Machine-learning estimates, not calculations

According to surrogate HSE06, a defect pair of an Al substitutional on Si and a Na substitutional on Zr (Al_Si–Na_Zr) in zircon (ZrSiO4) (remark: shallow levels aren't counted) has a transition level below conduction band (-2/-3) of 4.32 eV.
According to ML-HSE06, a defect pair of a Ti substitutional on Al and Cu in an interstitial position (Ti_Al–Cu_i) in corundum (Al2O3) (remark: shallow levels aren't counted) has a transition level below conduction band (+2/+1) of 4.55 eV.
According to ML-estimated HSE06, a defect pair of a Ca substitutional on Hf and a Mo substitutional on Hf (Ca_Hf–Mo_Hf) in m-HfO2 (remark: shallow levels aren't counted) has a transition level below conduction band (+3/+2) of 5.55 eV.
At the estimated HSE06 level, a defect pair of an Al substitutional on Ti and a Sr substitutional on Ti (Al_Ti–Sr_Ti) in anatase (TiO2) (remark: shallow levels aren't counted) shows a transition level below conduction band (-1/-3) of 1.94 eV.
At the ML-HSE06 level, a vacancy of Si next to interstitial Cu in alpha-quartz SiO2 (space group P3221) (remark: shallow levels aren't counted) shows a transition level below conduction band (-2/-3) of 2.14 eV.